Predictions of a model fitted to DFT for real and hypothetical materials (not calculations):

At the ML model of a dielectric-dependent hybrid with spin–orbit coupling level, a PbGeO3/CaHfO3 heterostructure, pseudomorphic on SrTiO3(001) (remark: this method failed a lab check) shows a CBO (CaHfO3 relative to PbGeO3) of 3.95 eV.

At the ML model of a dielectric-dependent hybrid with spin–orbit coupling level, CaZrO3/Ba0.5Sr0.5ZrO3 on BaSnO3(001) (remark: this method failed a lab check) shows a CBO (Ba0.5Sr0.5ZrO3 relative to CaZrO3) of -0.45 eV.

According to an ML model of a dielectric-dependent hybrid with spin–orbit coupling, a BaxCa1−xTiO3 (x = 0.5)/AgTaO3 heterostructure, pseudomorphic on LSAT(001) (remark: this method failed a lab check) has a CBO (AgTaO3 relative to Ba0.5Ca0.5TiO3) of 0.19 eV.

At the ML model of a dielectric-dependent hybrid with spin–orbit coupling level, LaAl0.5Y0.5O3/SrTiO3 on LaScO3(001) (remark: this method failed a lab check) shows a CBO (SrTiO3 relative to LaAl0.5Y0.5O3) of -2.95 eV.

According to an ML model of a dielectric-dependent hybrid with spin–orbit coupling, a β-Al0.5In0.25Ga1.25O3/β-Al1.5In0.25Ga0.25O3 heterostructure, pseudomorphic on β-Al0.5Ga1.5O3(010) (remark: this method failed a lab check) has a CBO (β-Al1.5In0.25Ga0.25O3 relative to β-Al0.5In0.25Ga1.25O3) of 0.76 eV.

According to an ML model of a dielectric-dependent hybrid with spin–orbit coupling, a La0.5Bi0.5Sc0.5In0.5O3/LaScO3 heterostructure, pseudomorphic on PbSnO3(001) (remark: this method failed a lab check) has a CBO (LaScO3 relative to La0.5Bi0.5Sc0.5In0.5O3) of 1.44 eV.

According to an ML model of a dielectric-dependent hybrid with spin–orbit coupling, a KTaxNb1−xO3 (x = 0.75)/YScO3 heterostructure, pseudomorphic on SrTiO3(001) (remark: this method failed a lab check) has a CBO (YScO3 relative to KTa0.75Nb0.25O3) of 3.40 eV.

According to an ML model of a dielectric-dependent hybrid with spin–orbit coupling, a SrxCa1−xTiO3 (x = 0.5)/BaTixGe1−xO3 (x = 0.25) heterostructure, pseudomorphic on NaNbO3(001) (remark: this method failed a lab check) has a CBO (BaTi0.25Ge0.75O3 relative to Sr0.5Ca0.5TiO3) of -0.25 eV.

At the ML model of a dielectric-dependent hybrid with spin–orbit coupling level, KTaO3/Ba0.5Pb0.5Zr0.5Ge0.5O3 on SrTiO3(001) (remark: this method failed a lab check) shows a CBO (Ba0.5Pb0.5Zr0.5Ge0.5O3 relative to KTaO3) of 1.30 eV.

According to an ML model of a dielectric-dependent hybrid with spin–orbit coupling, a NaSbO3/YAlxIn1−xO3 (x = 0.25) heterostructure, pseudomorphic on YScO3(001) (remark: this method failed a lab check) has a CBO (YAl0.25In0.75O3 relative to NaSbO3) of 2.98 eV.

At the ML model of a dielectric-dependent hybrid with spin–orbit coupling level, β-Al0.5In0.5GaO3/β-Ga2O3 on β-Tb2O3(010) (remark: this method failed a lab check) shows a CBO (β-Ga2O3 relative to β-Al0.5In0.5GaO3) of 0.00 eV.

According to an ML model of a dielectric-dependent hybrid with spin–orbit coupling, PbZrO3/LaSc0.25Lu0.75O3 on La0.5Y0.5AlO3(001) (remark: this method failed a lab check) has a CBO (LaSc0.25Lu0.75O3 relative to PbZrO3) of 2.89 eV.